ML estimates (not simulated directly).

Li2BaPt3 (P6/mmm)
functional: ML-r²SCAN
estimated band gap: 0.00 eV

amorphous (ZnO)0.549(Ga2O3)0.19(La2O3)0.118(MgO)0.144
functional: ML-r²SCAN+rVV10
remark: a learned potential made the glass
Young's modulus: 91 GPa